Estimates for ideal, clean interfaces

[surrogate r2SCAN+rVV10] ScGe(001)/CeO2(111) interface (remark: this method failed a lab check: work of separation): work of separation = 1.77 J/m²
[surrogate r2SCAN+rVV10] TiAl(101)/X1 oxyorthosilicate-type La2SiO5(100) (remark: this method failed a lab check: a work of adhesion's change between two substrates): work of separation = 1.39 J/m²
[surrogate r2SCAN+rVV10] V3B2(100)/InN(11-20) interface (remark: this method failed a lab check: work of separation): work of separation = 4.16 J/m²
[surrogate r2SCAN+rVV10] Fm-3m Pt(110) on I4/mmm Ba2HfS4(001) (remark: this method failed a lab check: work of separation): work of separation = 1.76 J/m²
[surrogate r2SCAN+rVV10] Mo5Si3(110)/Co2Si(001) interface: work of separation = 4.4 J/m²
[surrogate r2SCAN+rVV10] P4/mbm Nb3B2(110) on I41/amd WB(001): work of separation = 4.99 J/m²
[surrogate r2SCAN+rVV10] VIr3(100)/Ba2NF(10-14) interface (remark: this method failed a lab check: work of separation): work of separation = 2.22 J/m²
[surrogate r2SCAN+rVV10] NbGa3(001)/GaSb(100) interface (remark: this method failed a lab check: work of separation): work of separation = 1.74 J/m²
[surrogate r2SCAN+rVV10] Ag(100)/Ti2O(0001) interface: work of separation = 3.19 J/m²
[surrogate r2SCAN+rVV10] HoTl(110)/ThIr5(0001) interface: work of separation = 4.25 J/m²
[surrogate r2SCAN+rVV10] InGaP2(100) [zincblende (110)]/Ca3SnO(110) interface: work of separation = 1.13 J/m²
[surrogate r2SCAN+rVV10] Ru7B3(0001)/TiTc(111) interface: work of separation = 5.22 J/m²
[surrogate r2SCAN+rVV10] Cmcm CrB(010) on R-3m PtCoO2(0001): work of separation = 5.83 J/m²
[surrogate r2SCAN+rVV10] Yb(111)/NiSi2(111) interface: work of separation = 2.91 J/m²
[surrogate r2SCAN+rVV10] ScAl3(110)/BaMoO4(001) interface (remark: this method failed a lab check: work of separation): work of separation = 1.23 J/m²
[surrogate r2SCAN+rVV10] Mo2C(111)/Pd(111) interface: work of separation = 4.21 J/m²
[surrogate r2SCAN+rVV10] Co(0001)/Li-terminated γ-LiAlO2-type LiAlO2(101) (remark: this method failed a lab check: a work of adhesion's change between two substrates): work of separation = 0.84 J/m²
[surrogate r2SCAN+rVV10] Ni3Se2(10-11)/LuPd(100) interface: work of separation = 2.88 J/m²
[surrogate r2SCAN+rVV10] F-43m InP(110) on Pmc21 InGaN2(100) [wurtzite (11-20)]: work of separation = 1.55 J/m²
[surrogate r2SCAN+rVV10] rhombohedral MoS2(0001)/CaSe(100) interface: work of separation = 0.31 J/m²
[surrogate r2SCAN+rVV10] OsP2(010)/Al6Ge5(10-11) interface: work of separation = 1.89 J/m²
[surrogate r2SCAN+rVV10] Ti2GaC(10-10)/V(110) interface: work of separation = 3.06 J/m²
[surrogate r2SCAN+rVV10] KCl(110)/RbLuSe2(10-14) interface: work of separation = 0.32 J/m²
[surrogate r2SCAN+rVV10] NdZn(111)/VH2(111) interface: work of separation = 2.32 J/m²
[surrogate r2SCAN+rVV10] MnO2(100)/CsF(110) interface: work of separation = 0.77 J/m²
[surrogate r2SCAN+rVV10] LiZnP(110)/monoclinic Al2O3(100) interface: work of separation = 0.59 J/m²
[surrogate r2SCAN+rVV10] Ba3GeO(010)/Cs2S(100) interface: work of separation = 0.62 J/m²
[surrogate r2SCAN+rVV10] TcP3(100)/Zn2SnO4(101) [spinel (111)] interface: work of separation = 0.99 J/m²
[surrogate r2SCAN+rVV10] FePt(101)/Mo5Si3(110) interface: work of separation = 4.4 J/m²
[surrogate r2SCAN+rVV10] ZnTiO3(10-14)/CsBr(110) interface: work of separation = 0.38 J/m²
[surrogate r2SCAN+rVV10] P-3m1 ZrTe2(0001) on Pm-3m KMnF3(111) (remark: this method failed a lab check: work of separation): work of separation = 0.26 J/m²
[surrogate r2SCAN+rVV10] Cmcm CaAg(001) on P63/mmc Hf(10-10): work of separation = 2.1 J/m²